At the ML-r2SCAN+rVV10 level, orthorhombic Th(CO2)2 [Fddd, no. 70] shows an elastic shear modulus of 41.6 GPa. According to ML-DFT-r2SCAN, tetragonal HfTi2Ge3 [P4/nmm, no. 129] has an elastic shear modulus of 72 GPa.